Formula; Space group; System; Method; Close anti-site pair energy [eV]
C3In7N3; P6_3mc; carbon–nitrogen anti-site defect pair, charge: 0; ML-r2SCAN meta-GGA; 0.56
Sr2Cu2Sn; C2/c; Sn and Cu on each other's sites, charge: 0; ML-r2SCAN meta-GGA; 1.17
AlGa2Zr; I4/mmm; gallium–zirconium anti-site defect pair, charge: 0; ML-r2SCAN meta-GGA; 2.51
AuO4Ta; Cmmm; gold–tantalum anti-site defect pair, charge: 0; ML-r2SCAN meta-GGA; 2.86
GaSi2YZn4; R-3m; zinc–silicon anti-site defect pair, charge: 0; ML-r2SCAN meta-GGA; 0.37
Mg3O4V; P2/c; magnesium–vanadium anti-site defect pair, charge: 0; ML-r2SCAN meta-GGA; 0.05
AgCsS; Pnma; silver–cesium anti-site defect pair, charge: 0; ML-r2SCAN+rVV10; 1.85
AuNi; P2_13; gold–nickel anti-site defect pair, charge: 0; ML-r2SCAN meta-GGA; 0.16
Pt6ScSn; Fm-3m; tin–platinum anti-site defect pair, charge: 0; ML-r2SCAN meta-GGA; 1.73
CoHf3Nb3Te3; C2/m; tellurium–hafnium anti-site defect pair, charge: 0; ML-r2SCAN meta-GGA; 2.98
AlFe2Zn6; Fmmm; aluminum–iron anti-site defect pair, charge: 0; ML-r2SCAN meta-GGA; 0.14
LaP2; Pnma; phosphorus–lanthanum anti-site defect pair, charge: 0; ML-r2SCAN meta-GGA; 4.31